{"formula": "thallium titanium tin sulfide Tl2Ti2SnS6", "sg": "C2/m, no. 12", "xc": "ML-DFT-r2SCAN", "hole mass [m_e]": 0.44}
{"formula": "iron cobalt arsenide FeCoAs", "sg": "Pnma, no. 62", "case": "(2 1 0) slab", "xc": "an ML model of the study of adsorption in HSE06 (starting from r²SCAN+rVV10's structures)", "HSE06 ΔE_ads(H) [eV]": -0.70}
{"formula": "barium bismuth oxide BaBi7O9", "sg": "P4/mmm, no. 123", "case": "oxygen vacancy diffusion, path: the easiest", "xc": "ML-r²SCAN on a learned potential's paths", "Em [eV]": 0.73}
{"formula": "cubic ZnGa2O4(100)/tetragonal ZnF2(100) heterointerface", "xc": "ML-r²SCAN+rVV10 with HSE06 band edges", "valence band offset of ZnGa2O4 with respect to ZnF2 [eV]": 1.17}